# Predictions of a model fitted to DFT for real and hypothetical materials (not calculations)

Q: What does ML-DFT-r2SCAN give for MgRu(SO4)3 [R3c]?
A: The incompressibility is 63 GPa.

Task: estimate the ML-DFT-r2SCAN result for SrLa12Mg2Fe6 [Pmm2].
Answer: plasma frequency 1.58 eV

Task: estimate the ML-r2SCAN+rVV10 result for In–Nb–Sn–O glass (15.7 at.% In, 15.4 at.% Nb, 2.3 at.% Sn and 66.6 at.% O) (remark: a learned potential made the glass).
Answer: formation energy relative to the pure elements -2.38 eV/atom

Q: What does ML-DFT-HSE06 give for BaSnCuSe3 [P21/m]?
A: The predicted energy gap is 0.00 eV.

Q: What does ML-r2SCAN+D3 give for amorphous Ga14Si7Te44Se35 (remark: a learned potential made the glass)?
A: The energy of formation (E_form) is -0.19 eV/atom.

Q: What does ML-r2SCAN+rVV10 with HSE06 band edges give for Co(0001) bonded to diamond-type C(001)?
A: The Schottky barrier Φ_n is 4.37 eV.

Q: What does ML-DFT-r2SCAN give for TiTaGaC [P-6m2]?
A: The G is 125 GPa.

Q: What does ML-HSE06 with spin-orbit coupling where it matters, averaged at 300 K, over all directions give for Li2GeSe2S [Cmc21]?
A: The direction-averaged hole mass from HSE06 is 1.05 m_0.

Task: estimate the ML-DFT-r2SCAN result for NiSb/SiGe(110).
Answer: interface energy 0.69 J m⁻²

Task: estimate the ML-r2SCAN+rVV10 result for Si–Y–O glass (27.6 at.% Si, 6.9 at.% Y and 65.5 at.% O) (remark: a learned potential made the glass).
Answer: mass density ρ_m 2.85 g/cm^3

Q: What does ML-DFT-HSE06 give for Sc7V9Te6Mo3O42 [P-42m]?
A: The high-frequency relative permittivity is 4.66.

Q: What does ML-DFT-r2SCAN give for amorphous Si74Al26 oxynitride with 8% N (remark: a learned potential made the glass)?
A: The predicted band gap including tail states is 4.25 eV.

Task: estimate the ML-DFT-r2SCAN result for Ni3MoW2 [P63/m].
Answer: direction-averaged coefficient of linear thermal expansion (CLTE) at 300 K 7.2 10⁻⁶/K

Q: What does ML-DFT-r2SCAN give for Hf2VZn5B2 [P4/mbm]?
A: The plasma frequency is 2.09 eV.

Task: estimate the ML-r2SCAN+rVV10 result for SrSb2S4 [Cmcm].
Answer: E_form -0.90 eV/atom

Q: What does ML-DFT-HSE06 give for an Al-for-In substitution in indium(III) antimonide [F-43m] (remark: further charges may be stable)?
A: The acceptor ionization energy (−/0) is 0.87 eV.